| Compound | Space group | Method | Result |
|---|---|---|---|
| Zr6ScTe2 | P-62m | ML-DFT (r2SCAN) | single-crystal elastic constant C11 152 GPa |
| trigonal Y2Zr2Sc2S5O5 | P31m, #157 | ML-DFT (r2SCAN) | ratio of bulk modulus to shear modulus 2.19 |
| PH12C10N5O8 | R-3m | ML-r2SCAN+rVV10 | estimated dE_g^dir/d ln V 1.16 eV |
| Ti3Au2 | I4/mmm | ML-DFT (r2SCAN) | average elastic wave velocity vm 2.47 km/s |